{"formula": "monoclinic MnSbBi", "sg": "No. 14", "xc": "ML-HSE06 hybrid DFT", "estimated electronic band gap [eV]": 0.00}
{"formula": "tetragonal Ag4HgMgGe2S8", "sg": "No. 81", "xc": "ML-DD-RSH-CAM with spin-orbit coupling", "estimated electronic band gap [eV]": 2.38}
{"formula": "tetragonal NOKF4", "sg": "No. 108", "xc": "ML-DD-r2SCANH", "estimated electronic band gap [eV]": 9.13}
{"formula": "orthorhombic La2GeP2O2", "sg": "No. 30", "xc": "ML-HSE06 hybrid DFT", "estimated electronic band gap [eV]": 0.78}